Learned estimates of DFT results:

Crystal & Symmetry & Case & Method & Remark & Result \\
\hline
zinc beryllium selenide (ZnBe4Se5) & Cmc21, no. 36 & - & ML-DFT (r2SCAN) & - & compression modulus 76 GPa \\
hexagonal Sc2O2S (0001) on an orthorhombic BaCl2 (001) substrate & - & - & ML-r2SCAN+rVV10 with HSE06 band edges & - & VBO (Sc2O2S − BaCl2) 1.71 eV \\
V2Si2O8(OBr)2·Br2O & P-1, no. 2 & (001) surface plane & ML-r2SCAN+U+rVV10 & - & IP 6.90 eV \\
crystalline Zr3TiN4 electrode on amorphous HfO2 & - & - & ML-DFT (r2SCAN) & a learned potential made the glass & unrelaxed work of separation 2.15 J/m² \\